According to ML-r2SCAN+D4, Ca1 Hf1 O12 Pt2 V2 (P1, no. 1) has a bulk elastic modulus of 137 GPa.
According to ML-r2SCAN+U, GaZrMoO6 (P42nm) has a bulk elastic modulus of 223 GPa.
At the ML-r2SCAN meta-GGA level, Au1 Os1 Ti1 (P63/mmc, no. 194) shows a bulk elastic modulus of 223 GPa.
According to ML-r2SCAN meta-GGA, Sb4 Tb5 Te1 (Immm, no. 71) has a bulk elastic modulus of 65 GPa.
According to ML-r2SCAN+rVV10, P1 S2 (P21, no. 4) has a bulk elastic modulus of 16.0 GPa.
At the ML-r2SCAN meta-GGA level, K1 Mg1 Sb1 (P-6m2, no. 187) shows a bulk elastic modulus of 24.2 GPa.
According to ML-r2SCAN+rVV10, Co6 Nb7 (R-3m, no. 166) has a bulk elastic modulus of 203 GPa.
According to ML-r2SCAN+rVV10, Tc5Ge2As5 (R-3) has a bulk elastic modulus of 163 GPa.
At the ML-r2SCAN+rVV10 level, Bi3 Ga3 Ge1 Mg5 S16 (Cmcm, no. 63) shows a bulk elastic modulus of 50.7 GPa.
At the ML-r2SCAN+U level, Ti7RuO16 (Immm) shows a bulk elastic modulus of 234 GPa.
According to ML-r2SCAN+rVV10, C12H8ZnN10S2 (Aea2) has a bulk elastic modulus of 15.8 GPa.
At the ML-r2SCAN meta-GGA level, Ni4O3 (P2/m) shows a bulk elastic modulus of 184 GPa.